| formula | functional | remark | per-atom formation energy [eV/atom] |
|---|---|---|---|
| glassy Al$_{0.56}$La$_{0.23}$Si$_{0.21}$O$_x$ | ML-r2SCAN | a learned potential made the glass | -3.25 |
| glassy Ti$_{0.46}$Ga$_{0.46}$Y$_{0.08}$O$_x$ | ML-r2SCAN | a learned potential made the glass | -2.70 |